Machine-learning estimates for real and hypothetical materials (not simulated directly).

Calculations on Tl2O (0001) covered by cubic CdSe (110) with ML-r²SCAN+rVV10 (remark: this method failed a lab check) yield an interfacial work of separation of 0.28 J/m^2.

Calculations on the point defect Cl_O in CsBe4(BO3)3 (Pnma, no. 62) with ML-DFT-HSE06 (remark: further charges may be stable) yield a (+/0) thermodynamic transition level above the valence band edge of 5.13 eV.

Calculations on a-Ge40P16Se44 with ML-DFT-r2SCAN (remark: a learned potential made the glass) yield a static dielectric constant of 17.2.

Calculations on In0.375Al0.625As0.5625Sb0.4375/In0.8125Ga0.1875As0.5P0.5 on In0.3125Ga0.6875As(001) with ML-HSE06+SOC (remark: this method failed a lab check) yield a valence band lineup (In0.375Al0.625As0.5625Sb0.4375 measured from In0.8125Ga0.1875As0.5P0.5) of 0.46 eV.

Calculations on a-Hf0.71Y0.29OxNy (N/(N+O) = 0.4) with ML-r²SCAN with HSE06's shift (remark: a learned potential made the glass; this method failed a lab check) yield an estimated Tauc gap of 3.42 eV.

Calculations on amorphous Hg40Ge37Sn19W4 oxide with ML-r²SCAN with HSE06's shift (remark: a learned potential made the glass; this method failed a lab check) yield an estimated Tauc gap of 2.84 eV.

Calculations on the (10-10) surface of AuSb4Te7 (P-3m1) with ML-DFT-r2SCAN yield an E_surf of 0.26 J/m^2.

Calculations on Rb2Mg3H8 (rubidium magnesium hydride) (R-3m, no. 166) with ML-DFT-r2SCAN yield an estimated bandgap energy of 3.59 eV.

Calculations on HoAgSn (P63mc) with ML-DFT-r2SCAN (remark: without LO-TO splitting) yield a highest Γ-point phonon frequency of 165 cm-1.

With ML-DFT-r2SCAN, we obtain for ordered Mg0.5Zn0.5S (P-4m2, no. 115) a total (electronic + ionic) dielectric constant of 7.5.

Calculations on a-GaOxNy (N/(N+O) = 0.21) with ML-DFT-r2SCAN (remark: a learned potential made the glass) yield a formation energy per atom (ΔE_f) of -1.88 eV/atom.

Calculations on P63/mmc PtSb(10-10) on P42/mnm SnO2(110), fit 2 with ML-r²SCAN+rVV10 with HSE06 band edges (remark: this method failed a lab check) yield a Schottky barrier height for electrons of -0.18 eV.

With ML-DFT-r2SCAN, we obtain for a (310) slab of W4MnC5 (tungsten manganese carbide) (I4/m, no. 87) a vacuum work function of 4.29 eV.

With ML-r²SCAN+rVV10, we obtain for Mg/Ti site exchange in TiMgAuBi2 intermetallic (Cmc21, no. 36) (charge: 0) a total energy change on exchanging the positions of two nearby atoms of 0.60 eV.

With ML-r²SCAN+rVV10 with HSE06 band edges, we obtain for KCl (100) deposited on TlErS2 (0001) (remark: 4f levels left out) a valence band lineup (KCl measured from TlErS2) of -3.25 eV.

With ML-r²SCAN+U+rVV10, we obtain for Fr12Mn4ZnBr4Cl18 (C2/m) an E_f of -1.95 eV/atom.

With ML-DFT-PBEsol, we obtain for a (010) slab of Sc17Al2Te2Pt8Au2 (Pmm2, no. 25) an E_surf of 1.04 J/m^2.

With ML-DFT-r2SCAN, we obtain for the (10-10) surface of NdGa2 (P6/mmm) a vacuum work function of 3.04 eV.

With ML-DFT-r2SCAN, we obtain for Po/Mn site exchange in Mn3CuPo4 (Pccm, no. 49) (charge: 0) a total energy change on exchanging the positions of two nearby atoms of 2.89 eV.

Calculations on GaFeI2 (gallium iron iodide) (P21/c, no. 14) with ML-DFT-HSE06 yield an estimated bandgap energy of 1.85 eV.

Calculations on a (11-22) slab of Cu2SiS3 (P31, no. 144) (from the bulk band edges) with ML-DFT-HSE06 yield a valence band maximum below the vacuum level of 5.93 eV.

Calculations on a (131) slab of Y2ZrN3 (yttrium zirconium nitride) (C2/m, no. 12) with ML-DFT-r2SCAN yield a vacuum work function of 1.64 eV.

With ML-r²SCAN+rVV10, we obtain for CdTe (111)B covered by CaCd2As2 (0001) (remark: this method failed a lab check) an interfacial work of separation of 0.76 J/m^2.

Calculations on the (10-10) surface of K3InC12O12F18 (P-3) with ML-DFT-r2SCAN yield a valence band maximum below the vacuum level of 7.57 eV.

Calculations on a (1-10) slab of W26S53 (tungsten sulfide) (P1, no. 1) with ML-r²SCAN+rVV10 yield a valence band maximum below the vacuum level of 5.30 eV.

Calculations on a ZrSiS contact to monolayer MoSe2 with ML-r²SCAN+rVV10 with HSE06 band edges (remark: this method failed a lab check) yield a Schottky barrier height for electrons of 1.06 eV.

With ML-DFT-r2SCAN, we obtain for RuIrF (ruthenium iridium fluoride) (P3m1, no. 156) an estimated bandgap energy of 0.00 eV.

Calculations on Mg3SnP2Se2 (Pmc21, no. 26) with ML-r²SCAN+rVV10 yield a bulk elastic modulus of 54 GPa.

Calculations on Ar (100) deposited on trigonal La2O3 (0001) with ML-r²SCAN+rVV10 with HSE06 band edges yield a valence band lineup (Ar measured from La2O3) of -4.90 eV.

With ML-DFT-r2SCAN, we obtain for Ru6Ga2B (ruthenium gallium boride) (P4/mmm, no. 123) a bulk elastic modulus of 259 GPa.

Calculations on MoTaSbO6 (P-1, no. 2) with ML-DFT-r2SCAN yield an ε_∞ (r2SCAN) of 6.52.

With ML-DFT-r2SCAN, we obtain for Ge2WO5 (P21, no. 4) (absolute temperature 300 K) an isotopically pure lattice thermal conductivity of 2.02 W m-1 K-1.